# Properties predicted by machine learning for known or invented materials

crystal & symmetry & case & functional & remark & result \\
\hline
trigonal BaSi4O9 & #150 & N(O) & ML-r2SCAN with HSE06 band edges & further charges may be stable & E(0/1−) - E_VBM 2.49 eV \\
orthorhombic Cr2SiO5 & #70 & one silicon and one chromium atom with their lattice sites swapped, charge: 0 & ML-r2SCAN+U & - & site-exchange energy for two neighboring atoms 3.16 eV \\
BaMg9Zn2 & P-421m & - & ML-DFT-r2SCAN & - & predicted E_gap 0.00 eV \\
cubic CdSe(111) surface & #216 & - & ML-DFT-r2SCAN & - & ionization potential 5.76 eV \\
amorphous GePTeSe (atomic ratio Ge:P:Te:Se = 16:20:46:18) & - & - & ML-r2SCAN+rVV10 & a learned potential made the glass & dens. 4.78 g/cm^3 \\
hexagonal ScLuO3 & #185 & - & ML-DFT-r2SCAN & - & electronic dielectric permittivity ε_el (r2SCAN meta-GGA) 4.08 \\
monoclinic Ti3ZrTe3 & #8 & - & ML-DFT-r2SCAN & - & formation energy from the elements -0.74 eV atom⁻¹ \\
rhombohedral Y4Ba3O9 & #167 & - & ML-DFT-r2SCAN & - & electronic dielectric permittivity ε_el (r2SCAN meta-GGA) 3.98 \\
Fm-3m Pd(100) on P31c Ge3N4(10-10) & - & - & ML-r2SCAN+rVV10 & this method failed a lab check & work per unit area to separate the interface into two free surfaces 2.58 J m⁻² \\
orthorhombic Zn3CuLa(130) surface & #72 & - & ML-r2SCAN+rVV10 & - & surface energy 1.28 J m⁻² \\
monoclinic CoAs2 & - & Te(As) & ML-DFT-HSE06 & further charges may be stable & E(1+/0) - E_VBM 0.39 eV \\
In0.0625Al0.9375As0.3125P0.6875/AlP heterostructure, pseudomorphic on GaAs0.75P0.25(110) & - & - & ML-HSE06 with spin–orbit coupling & this method failed a lab check & CBO (second layer relative to the first layer) -0.12 eV \\
TaSe2/ML MoTe2 contact & - & - & ML-r2SCAN+rVV10 with HSE06 band edges & this method failed a lab check & E_c − E_F at the interface 1.37 eV \\
aluminum containing dissolved carbon at 900 kelvin & - & - & ML-DFT-r2SCAN & - & ΔG_seg (bulk → GB) -0.45 eV \\
In0.75Ga0.25As0.75Sb0.25/InxGa1−xAs (x = 0.6875) heterostructure, pseudomorphic on InP(001) & - & - & ML-HSE06 with spin–orbit coupling & this method failed a lab check & CBO (second layer relative to the first layer) -0.08 eV \\
Sc & P63/mmc & dilute Si solute & ML-DFT-r2SCAN & - & solution energy E_sol (elemental solute reference) -1.39 eV \\
monoclinic Y5LuTl2Te10 & #12 & - & ML-DFT-HSE06 & - & predicted E_gap 1.51 eV \\
Ba2Zr3VB4Pd14 & P3 & - & ML-DFT-r2SCAN & - & ħω_p 2.25 eV \\
orthorhombic TcAl3C4(100) surface & #31 & - & ML-DFT-r2SCAN & - & surface energy 1.92 J m⁻² \\
orthorhombic AsTeO4Br & #31 & - & ML-r2SCAN, quasi-harmonic to first order & - & α_V/3 at room temperature (r2SCAN) 18.0 ×10⁻⁶ K⁻¹ \\
tetragonal VYO4 & #88 & Vac(O), under the most favorable growth conditions for the defect & ML-r2SCAN with HSE06 band edges & further charges may be stable & energy of defect formation with the Fermi level at the gap centre 0.12 eV \\
orthorhombic Cu2La2Si3 & #63 & - & ML-DFT-r2SCAN & - & predicted E_gap 0.00 eV \\
cubic GaAs & #216 & Mg(Ga), under the most favorable growth conditions for the defect & ML-r2SCAN+rVV10 with HSE06 band edges & further charges may be stable & energy of defect formation with the Fermi level at the gap centre 0.34 eV \\
hexagonal Sn5Si3(0001) surface & #193 & - & ML-r2SCAN+rVV10 & - & surface energy 0.74 J m⁻² \\
ScNiSi/H-terminated diamond(111) & - & - & ML-r2SCAN with HSE06 band edges & this method failed a lab check & E_c − E_F at the interface 4.56 eV \\
AgZnGaTe3 & C2221 & (130) surface & ML-DFT-r2SCAN & - & surface energy 0.31 J m⁻² \\
orthorhombic AlO2H(010) surface & #36 & from the bulk band edges & ML-DFT-HSE06 & - & ionization potential 6.64 eV \\
Hf3B & I4/m & - & ML-DFT-PBEsol & - & shear modulus 67 GPa \\
orthorhombic SnSc2S(010) surface & #63 & - & ML-DFT-r2SCAN & - & workfunction 3.38 eV \\
tetragonal Nd2FeSi4Ru3(101) surface & #139 & - & an ML model of the study of adsorption in HSE06+D4 (starting from r2SCAN's structures) & - & H2O adsorption energy (HSE06+D4) -1.00 eV \\
amorphous SiO2–HfO2 dielectric stack incorporating a layer of Pr–Dy–O with cation fractions of 75% Pr and 25% Dy & - & - & ML-DFT-r2SCAN & a learned potential made the glass; this method failed a lab check; the HfO2 is largely crystalline & V_th shift -0.564 V \\
rhombohedral Cr6Sr7F31 & #146 & - & ML-DFT-r2SCAN & - & m_h 48 m₀ \\